# Neural-network predictions (not simulated directly)

We ran ML-r2SCAN on La2NiB10 [Pbam] and found that its average elastic wave velocity v_m is 5.80 km/s.